{"formula": "β-Ga2O3 (001) covered by ScB12", "xc": "ML-r²SCAN with HSE06 band edges", "remark": "this method failed a lab check", "p-type Schottky barrier height [eV]": 4.20}
{"formula": "Ga2AsSb (110) covered by C49-TiSi2", "xc": "ML-r²SCAN with HSE06 band edges", "remark": "this method failed a lab check", "p-type Schottky barrier height [eV]": 0.31}
{"formula": "β-Ga2O3 (-201) covered by TiIr3", "xc": "ML-r²SCAN with HSE06 band edges", "remark": "this method failed a lab check", "p-type Schottky barrier height [eV]": 3.93}
{"formula": "GaN (000-1) covered by V2B3", "xc": "ML-r²SCAN with HSE06 band edges", "remark": "this method failed a lab check", "p-type Schottky barrier height [eV]": 2.64}
{"formula": "AlN (10-10) covered by ZrMo2", "xc": "ML-r²SCAN with HSE06 band edges", "remark": "this method failed a lab check", "p-type Schottky barrier height [eV]": 3.07}
{"formula": "AuCu3 on Si(001)", "xc": "ML-r²SCAN with HSE06 band edges", "remark": "this method failed a lab check", "p-type Schottky barrier height [eV]": 0.54}
{"formula": "GaP (110) covered by WRh3", "xc": "ML-r²SCAN with HSE06 band edges", "remark": "this method failed a lab check", "p-type Schottky barrier height [eV]": 1.03}
{"formula": "Si (110) covered by ScCo, with interfacial Hf", "xc": "ML-r²SCAN with HSE06 band edges", "remark": "this method failed a lab check", "p-type Schottky barrier height [eV]": 0.83}